Estimated by a model fitted to DFT

We ran ML-estimated HSE06 on $\mathrm{V_{B}}$-mediated $\mathrm{Nb_{B}}$ diffusion in zincblende boron nitride (singly negative) and found that its migration barrier is 4.06 eV.
We ran ML-r2SCAN on $\mathrm{V_{Ti}}$-mediated $\mathrm{H_{Ti}}$ diffusion in hcp titanium and found that its migration barrier is 0.83 eV.
We ran ML-estimated HSE06 on W migration by the vacancy mechanism in Sc2O3 (Ia-3) (bixbyite, on Sc's site, paired with a vacancy of Sc, charge -2) and found that its migration barrier is 3.28 eV.
When $\mathrm{V_{O}}$-mediated $\mathrm{N_{O}}$ diffusion in monoclinic hafnium oxide (singly positive) is calculated with ML-r2SCAN, the migration barrier is 2.31 eV.
We ran estimated r2SCAN on Pd diffusing interstitially in diamond-cubic carbon (singly positive) and found that its migration barrier is 2.42 eV.
We ran ML-predicted r2SCAN on S diffusing interstitially in tetragonal zirconia (net charge 0) and found that its migration barrier is 0.92 eV.
We ran ML-HSE06 on $\mathrm{V_{Si}}$-mediated $\mathrm{K_{Si}}$ diffusion in 4H-silicon carbide (singly positive) and found that its migration barrier is 5.27 eV.
When C migration by the interstitial mechanism in GeO2 (P42/mnm) (rutile, charge +2) is calculated with surrogate r2SCAN, the migration barrier is 1.54 eV.
When Ru diffusing interstitially in zincblende gallium phosphide (net charge +4) is calculated with ML-r2SCAN, the migration barrier is 1.91 eV.
We ran estimated HSE06 on Ge migration by the interstitial mechanism in GaSb (F-43m) (zinc-blende, charge 0) and found that its migration barrier is 0.7 eV.
We ran estimated r2SCAN on Fe diffusing interstitially in bulk 2H-tungsten diselenide (triply positive) and found that its migration barrier is 1.09 eV.
We ran ML-HSE06 on Ge diffusing interstitially in β-silicon nitride (singly positive) and found that its migration barrier is 0.16 eV.